Estimates, from a fitted model

Panel (b): Pd0.85Se0.15, room-temperature ML-estimated maximum zone-centre phonon frequency 230 wavenumbers.
Among its properties, TiGa0.582Si0.388 (Fm-3m) has an ML-estimated shear modulus of 96 GPa.